| Crystal | Functional | Remark | Schottky barrier height for electrons [eV] |
|---|---|---|---|
| SiGe (110)–BeCu interface | ML-r²SCAN with HSE06 band edges | this method failed a lab check | 0.65 |